Estimated by a model fitted to DFT

{"compound": "monoclinic ZrO2", "space_group": "P21/c", "system": "C on O's site next to interstitial Cu", "method": "estimated HSE06", "E_b (> 0 is attractive) for (C_O-Cu_i)³⁻ formed from C_O²⁻ + Cu_i¹⁻ [eV]": 0.53}
{"compound": "monoclinic IGZO (InGaZnO4)", "space_group": "P2/m", "system": "defect pair of a Sc-for-Zn substitution and a K-for-Ga substitution (Sc_Zn–K_Ga), atomically ordered alloy", "method": "ML-predicted HSE06", "E_b (> 0 is attractive) for (K_Ga-Sc_Zn)¹⁺ formed from K_Ga⁰ + Sc_Zn¹⁺ [eV]": 0.27}
{"compound": "wurtzite gallium nitride", "space_group": "P63mc", "system": "defect pair of interstitial Fe and a Mn-for-Ga substitution (Fe_i–Mn_Ga)", "method": "surrogate HSE06", "E_b (> 0 is attractive) for (Mn_Ga-Fe_i)¹⁺ formed from Mn_Ga⁰ + Fe_i¹⁺ [eV]": 1.01}
{"compound": "monoclinic hafnia", "space_group": "P21/c", "system": "defect pair of interstitial Ni and a Ti-for-Hf substitution (Ni_i–Ti_Hf)", "method": "surrogate HSE06", "E_b (> 0 is attractive) for (Ti_Hf-Ni_i)³⁺ formed from Ti_Hf⁰ + Ni_i³⁺ [eV]": 0.43}
{"compound": "alpha-quartz silica", "space_group": "P3221", "system": "defect pair of interstitial Fe and a B-for-Si substitution (Fe_i–B_Si)", "method": "ML-predicted HSE06", "E_b (> 0 is attractive) for neutral pair from neutral constituents [eV]": 4.28}
{"compound": "wurtzite aluminum nitride", "system": "defect pair of a Sb-for-Al substitution and a Cl-for-N substitution (Sb_Al–Cl_N)", "method": "ML-estimated HSE06", "E_b (> 0 is attractive) for E_F at midgap [eV]": -0.94}
{"compound": "corundum aluminum oxide", "space_group": "R-3c", "system": "diffusion of Al-site Ba via Al vacancies, q = -4", "method": "ML-predicted HSE06", "migration barrier [eV]": 2.72}
{"compound": "3C-silicon carbide", "system": "defect pair of a Sb-for-Si substitution and a Cl-for-C substitution (Sb_Si–Cl_C)", "method": "surrogate HSE06", "E_b (> 0 is attractive) for (Cl_C-Sb_Si)¹⁺ formed from Cl_C¹⁺ + Sb_Si¹⁺ + e⁻ [eV]": 0.42}
{"compound": "wurtzite zinc oxide", "space_group": "P63mc", "system": "defect pair of interstitial N and interstitial C (N_i–C_i)", "method": "ML-HSE06", "E_b (> 0 is attractive) for neutral pair from neutral constituents [eV]": 2.27}
{"compound": "monoclinic ordered Hf0.5Zr0.5O2", "space_group": "Pc", "system": "defect pair of a Se-for-O substitution and a C-for-O substitution (Se_O–C_O), atomically ordered alloy", "method": "surrogate HSE06", "E_b (> 0 is attractive) for neutral pair from neutral constituents [eV]": 1.45}
{"compound": "beta-gallium(III) oxide", "system": "defect pair of a Mo-for-Ga substitution and a C-for-O substitution (Mo_Ga–C_O)", "method": "ML-estimated HSE06", "remark": "shallow levels aren't counted", "(3+/2+) defect level above the top of the valence band [eV]": 1.76}
{"compound": "silicon-I", "system": "defect pair of interstitial Cu and Pt on a lattice site (Cu_i–Pt_Si)", "method": "estimated HSE06", "remark": "shallow levels aren't counted", "(0/1−) defect level above the top of the valence band [eV]": 0.84}
{"compound": "anatase TiO2", "space_group": "I41/amd", "system": "Y on Ti's site next to interstitial Li", "method": "estimated HSE06", "remark": "shallow levels aren't counted", "(2+/1+) defect level above the top of the valence band [eV]": 0.83}
{"compound": "fluorite calcium fluoride", "system": "defect pair of interstitial C and a Sr-for-Ca substitution (C_i–Sr_Ca)", "method": "ML-predicted HSE06", "E_b (> 0 is attractive) for (Sr_Ca-C_i)¹⁺ formed from Sr_Ca⁰ + C_i¹⁺ [eV]": 0.2}
{"compound": "2H-tungsten disulfide", "system": "defect pair of interstitial Ni and a Re-for-W substitution (Ni_i–Re_W)", "method": "estimated HSE06", "E_b (> 0 is attractive) for E_F at the CBM [eV]": 0.17}